Machine-learning estimates, not calculations

Crystal & Functional & Remark & Work of separation [J/m²] \\
\hline
LaPb$_{3}$(100)/Ti(10$\bar{1}$0) & ML-estimated r2SCAN+rVV10 & - & 2.53 \\
NdCd(111)/YCu$_{5}$(11$\bar{2}$1) & ML-estimated r2SCAN+rVV10 & - & 2.43 \\
Pm-3m YbIn(110) on Fm-3m LaMg3(110) & ML-estimated r2SCAN+rVV10 & - & 2.03 \\
6H SiC(10$\bar{1}$0)/MgF$_{2}$(110) & ML-estimated r2SCAN+rVV10 & - & 0.89 \\
Ta(110)/In(001) & ML-estimated r2SCAN+rVV10 & - & 2.69 \\
Pt$_{3}$Te$_{4}$(0001)/rhombohedral InSe(0001) & ML-estimated r2SCAN+rVV10 & this method failed a lab check: work of separation & 0.35 \\
NdPt$_{2}$(110)/Pd$_{3}$B(001) & ML-estimated r2SCAN+rVV10 & - & 3.16 \\
Zr$_{5}$Al$_{3}$C(10$\bar{1}$1)/RbSmS$_{2}$(10$\bar{1}$4) & ML-estimated r2SCAN+rVV10 & this method failed a lab check: work of separation & 1.59 \\
ScPt$_{3}$(100)/NdCd(110) & ML-estimated r2SCAN+rVV10 & - & 3.66 \\
Y(0001)/YSi(111) (CrB structure) interface & ML-estimated r2SCAN+rVV10 & this method has passed no lab check, and failed one on pairs that react & 2.09 \\
Mo$_{3}$Te$_{4}$(10$\bar{1}$1)/W$_{2}$C(111) & ML-estimated r2SCAN+rVV10 & - & 2.23 \\
Pm-3m ZrRu(100) on I4/mcm TiSb2(112) & ML-estimated r2SCAN+rVV10 & - & 3.49 \\
YSi(001)/Ca$_{3}$SnO(110) & ML-estimated r2SCAN+rVV10 & this method failed a lab check: work of separation & 0.99 \\
CaSe(100)/Mg$_{3}$NF$_{3}$(100) & ML-estimated r2SCAN+rVV10 & - & 0.96 \\
MgI$_{2}$(01$\bar{1}$1)/SrAl$_{4}$O$_{7}$(110) & ML-estimated r2SCAN+rVV10 & - & 0.92 \\
Pm-3m TbMg(100) on Pm-3m TbHg(100) & ML-estimated r2SCAN+rVV10 & - & 3.15 \\
Hf$_{5}$Si$_{3}$(10$\bar{1}$0)/tetragonal YSi$_{2}$(001) & ML-estimated r2SCAN+rVV10 & - & 3.44 \\
Pa-3 PdAs2(110) on P63/mmc WSe2(0001) & ML-estimated r2SCAN+rVV10 & this method failed a lab check: work of separation & 0.35 \\
P4/mmm TaRu(111) on Fm-3m LiBr(100) & ML-estimated r2SCAN+rVV10 & this method failed a lab check: work of separation & 0.87 \\
Pm-3m YbHg(110) on Pm-3m K3OI(100) & ML-estimated r2SCAN+rVV10 & this method failed a lab check: work of separation & 1.32 \\
Ti$_{5}$Si$_{3}$(10$\bar{1}$1)/LaRh$_{2}$(110) & ML-estimated r2SCAN+rVV10 & - & 4.13 \\
Hf(0001)/cubic CdS(111)A & ML-estimated r2SCAN+rVV10 & this method failed a lab check: work of separation & 2.86 \\
Nb$_{3}$Al$_{2}$C(100)/Hf$_{3}$Te$_{2}$(001) & ML-estimated r2SCAN+rVV10 & - & 1.27 \\
NbAs$_{2}$(20$\bar{1}$)/SiTe$_{2}$(0001) & ML-estimated r2SCAN+rVV10 & - & 0.57 \\